Estimates, from a fitted model

# ML-estimated transverse acoustic velocity [m/s]; ML-estimated formation enthalpy [eV/atom]; ML-estimated thermal conductivity [W m⁻¹ K⁻¹]; ML-estimated atomic volume [Å³/atom]
Nb2Te11AsO3: 1738, -0.58, 0.87, 27.3
Bi2Nb3: 1948, -0.09, 4.76, 21.9
Hf1.12Ir0.49Rh0.49P0.9: 2683, -1.24, 3.27, 15.46
PbMgCuSe3: 1805, -0.69, 0.64, 23.2
CoTiS: 4025, -1.01, 7.3, 13.13
Co0.01LuNi0.99Sb: 2566, -0.92, 4.12, 20.0
ZrFeRe: 2623, -0.27, 10.6, 15.74
Fe5Y3Se12: 1960, -1.03, 2.29, 22.6
Mg2Y4P5: 3569, -1.46, 2.62, 22.4
MoPrRb3S6: 1842, -1.42, 0.71, 29.3
Sc3Al5O12: 5482, -3.64, 10.8, 9.92
Ba0.42Ni4Sb10.1Sn1.9: 2393, -0.25, 12.1, 23.1
Mg2Be3Zn4Sb6: 2296, -0.17, 2.93, 22.1
Zr1.12Ir0.98Sb0.891Mg0.009: 2509, -1.01, 8.1, 20.3
Bi2Ru2TiMn: 2111, -0.21, 3.47, 19.31